Estimates, from a fitted model

# ML-estimated Poisson's ratio σ
Co₀.₆Pt₀.₄ intermetallic, 0.32
AlGe₂Nd₂, 0.26
Ba₀.₉₂Ni₄P₈.₅₇Ge₃.₄₃, 0.25
S0.3W0.7C1.007, 0.21
AgB₆Ru₃, 0.28
Ca₂HC₃N, 0.30
manganese disilicide, 0.20
Gd₄N₂O₁₁, 0.33
Ta₁₁Ge₈ (tantalum germanide), 0.28
Ti6V4Si7N3, 0.21
Sr₈Ga₁₇.₂₇Si₁₀C₁₈.₇₃, 0.19
HfC₀.₉₃₈N₀.₀₂₉, 0.17
RbO15, 0.29
Al₀.₇₂Ga₀.₀₈Co₆.₃₂In₀.₈₈ intermetallic, 0.33
Ce₀.₁₆Zr₀.₈₄O₂ (cerium zirconium oxide) (P4₂/nmc), 0.31
YFe₄Rh₈ intermetallic, 0.32
DyMnB4, 0.14
AgZn₂ intermetallic, 0.34
Na₀.₀₄K₀.₉₆S₁.₈₇ (sodium potassium sulfide), 0.28
La₂.₁₆Ho₀.₈₄TaO₇ (lanthanum holmium tantalum oxide), 0.26
CuPb₂ intermetallic, 0.36
V₃Ir₀.₈₈Co₀.₁₂ intermetallic, 0.28
MnVMo intermetallic, 0.27
TiNb₄As₄C, 0.27
Ti2AlAs, 0.25
ScCrBi₂O₆ (scandium chromium bismuth oxide), 0.27
TmCd₂P₅O₁₆, 0.27
MoN₀.₉₀₁₆P₀.₀₇₈₄, 0.27
CsNb₂AsSe₁₀, 0.26
Yb₃Ge₂ (ytterbium germanide), 0.24
AuSc₂ intermetallic, 0.32
YbGe₅Co, 0.29